formula & functional & remark & valence band lineup (first layer measured from the second layer) [eV] \\
\hline
junction between Pb0.5Sr0.5SnO3 and LaIn0.25Sc0.75O3 on PrScO3(001) & an ML model of a dielectric-dependent hybrid + SOC & this method failed a lab check & 0.5 \\
junction between AgSbO3 and Na0.5K0.5TaO3 on K0.5Ag0.5SbO3(001) & an ML model of a dielectric-dependent hybrid + SOC & this method failed a lab check & 0.8 \\
junction between β-Ga2O3 and β-In0.5Al1.5O3 on β-In0.25Ga1.75O3(010) & an ML model of a dielectric-dependent hybrid + SOC & this method failed a lab check & 0.3 \\
junction between BiScO3 and SrSnO3 on LaInO3(001) & an ML model of a dielectric-dependent hybrid + SOC & this method failed a lab check & 1.2 \\
NaTaO3/PbZr0.25Ti0.75O3 on Sr0.5Pb0.5SnO3(001) & an ML model of a dielectric-dependent hybrid + SOC & this method failed a lab check & -0.9 \\
junction between LaGa0.75Al0.25O3 and CaGeO3 on LaScO3(001) & an ML model of a dielectric-dependent hybrid + SOC & this method failed a lab check & 0.1 \\
junction between Bi0.5Y0.5ScO3 and KNbO3 on KSbO3(001) & an ML model of a dielectric-dependent hybrid + SOC & this method failed a lab check & 0.9 \\
CaSnO3/NaSbO3 on LaAlO3(001) & an ML model of a dielectric-dependent hybrid + SOC & this method failed a lab check & 0.4 \\
junction between La0.5Y0.5Sc0.75Lu0.25O3 and LaSc0.5Al0.5O3 on SrHf0.75Ti0.25O3(001) & an ML model of a dielectric-dependent hybrid + SOC & this method failed a lab check & 0.1 \\
junction between LaScO3 and Sr0.5Ba0.5HfO3 on PbTiO3(001) & an ML model of a dielectric-dependent hybrid + SOC & this method failed a lab check & 0.5 \\
junction between β-AlGa0.75In0.25O3 and β-AlGaO3 on β-Ga2O3(010) & an ML model of a dielectric-dependent hybrid + SOC & this method failed a lab check & -0.1 \\
junction between Na0.5K0.5NbO3 and LaScO3 on KTaO3(001) & an ML model of a dielectric-dependent hybrid + SOC & this method failed a lab check & 0.1 \\
LaInO3/LaYO3 on SrZr0.5Sn0.5O3(001) & an ML model of a dielectric-dependent hybrid + SOC & this method failed a lab check & 0.2 \\
junction between K0.5Ag0.5Ta0.75Nb0.25O3 and BaTiO3 on BaTiO3(001) & an ML model of a dielectric-dependent hybrid + SOC & this method failed a lab check & -0.1 \\
junction between KNbO3 and Ba0.5Ca0.5Sn0.75Ti0.25O3 on SrSn0.5Ti0.5O3(001) & an ML model of a dielectric-dependent hybrid + SOC & this method failed a lab check & 0.5 \\
β-Al0.25In0.25Ga1.5O3/β-In0.25Ga1.75O3 on β-Al0.75In0.5Ga0.75O3(010) & an ML model of a dielectric-dependent hybrid + SOC & this method failed a lab check & 0.0 \\
junction between KNb0.5Ta0.5O3 and Pb0.5Sr0.5ZrO3 on PrScO3(001) & an ML model of a dielectric-dependent hybrid + SOC & this method failed a lab check & -0.9 \\
K0.5Ag0.5NbO3/KTaO3 on PrScO3(001) & an ML model of a dielectric-dependent hybrid + SOC & this method failed a lab check & 0.4 \\
junction between LaIn0.75Sc0.25O3 and BaSnO3 on PrScO3(001) & an ML model of a dielectric-dependent hybrid + SOC & this method failed a lab check & 0.8 \\
junction between LaYO3 and BaGe0.5Sn0.5O3 on NdScO3(001) & an ML model of a dielectric-dependent hybrid + SOC & this method failed a lab check & 0.2 \\
junction between LaGaO3 and BiIn0.75Sc0.25O3 on GdScO3(001) & an ML model of a dielectric-dependent hybrid + SOC & this method failed a lab check & -0.9 \\
junction between PbSnO3 and Pb0.5Ba0.5TiO3 on GdScO3(001) & an ML model of a dielectric-dependent hybrid + SOC & this method failed a lab check & -0.3 \\
junction between SrSnO3 and AgTaO3 on LSAT(001) & an ML model of a dielectric-dependent hybrid + SOC & this method failed a lab check & -1.4 \\
junction between KNbO3 and Ag0.5K0.5SbO3 on KTaO3(001) & an ML model of a dielectric-dependent hybrid + SOC & this method failed a lab check & -0.4 \\
junction between AgNbO3 and KNb0.5Ta0.5O3 on GdScO3(001) & an ML model of a dielectric-dependent hybrid + SOC & this method failed a lab check & 0.8 \\
junction between YScO3 and LaSc0.25Ga0.75O3 on BaSnO3(001) & an ML model of a dielectric-dependent hybrid + SOC & this method failed a lab check & 0.0 \\
junction between NaTaO3 and NaSb0.25Nb0.75O3 on LaGaO3(001) & an ML model of a dielectric-dependent hybrid + SOC & this method failed a lab check & -0.1 \\
junction between LaScO3 and YIn0.25Sc0.75O3 on Ba0.5Sr0.5Zr0.75Hf0.25O3(001) & an ML model of a dielectric-dependent hybrid + SOC & this method failed a lab check & 0.0 \\
junction between AgTaO3 and CaHfO3 on PrScO3(001) & an ML model of a dielectric-dependent hybrid + SOC & this method failed a lab check & 1.0 \\
junction between PbTiO3 and Ca0.5Ba0.5TiO3 on LaGaO3(001) & an ML model of a dielectric-dependent hybrid + SOC & this method failed a lab check & 1.0 \\
junction between β-Al1.25In0.25Ga0.5O3 and β-In0.5Al1.5O3 on β-Ga2O3(010) & an ML model of a dielectric-dependent hybrid + SOC & this method failed a lab check & 0.1 \\
junction between β-In0.5Al0.5GaO3 and β-Ga2O3 on β-Al0.5Ga1.5O3(010) & an ML model of a dielectric-dependent hybrid + SOC & this method failed a lab check & 0.3 \\